- Fe2Sr3TeO9 [I-4c2], (001) surface plane, from the bulk band edges: ML-r²SCAN+U E_vac − E_VBM 4.59 eV